Approximate values: calculated results with some random noise added.

Method: approximate r2SCAN+rVV10 with HSE06 band edges; property: CBO (TeO₂ relative to HfS₃); structure: a bilayer with tellurium dioxide on top of hafnium trisulfide; value: 1.71 eV.
When P4/mmm NbIr(101) on I-42d AgInSe2(101) (remark: this method failed a lab check: work of separation) is treated with approximate r2SCAN+rVV10, the work of interfacial separation is about 1.62 J/m2.
Applied to a B–vacancy defect pair (B_{Si}–V_{Si}) in 3C-SiC (remark: B_Si–v_Si(+1) can rearrange into a lower defect; B_Si–v_Si(0) can rearrange into a lower defect; B_Si–v_Si can rearrange into a lower defect; at or just beyond a band edge in HSE06), approximate HSE gives the donor level (1+/0) above E_v as 0.24 eV.
For an As–C defect pair (As_{Si}–Cᵢ) in diamond cubic Si (#227), the approximate HSE pair binding energy (As_{Si}¹⁺ + Cᵢ¹⁻ + e⁻ -> (As_{Si}–Cᵢ)¹⁻, positive means attraction) is 1.17 eV.
What does approximate r2SCAN+rVV10 with HSE06 band edges give for the VBO (Mo₀.₂₅W₀.₇₅Te₂ relative to SnSe₂) of SnSe2 on Mo0.25W0.75Te2 (remark: unreliable, as it has next to no gap; this method failed a lab check: barrier for holes)? 1.30 eV.
Note on trimolybdenum silicide on top of silicon(110), with Ca segregated at the interface (remark: this method failed its lab check): n-type barrier height with approximate r2SCAN with HSE06 band edges is 0.5 eV.
Checked the approximate HSE migration energy for two-dimensional diffusion in the (0 0 1) plane for Be-vacancy-assisted migration of Be-site Na in wurtzite BeO (#186, -3 charge state) (remark: The guest and the vacancy have formal charges of one sign, so they may repel, and be kept together only by the definition) and got about 1.9 eV.
For a N–N defect pair (N_{O}–N_{O}) in monoclinic ordered Hf₀.₅Zr₀.₅O₂ (#7, alloy in an ordered configuration), the pair binding energy (neutral defects, positive means attraction) at the approximate HSE level of theory is 1.35 eV.
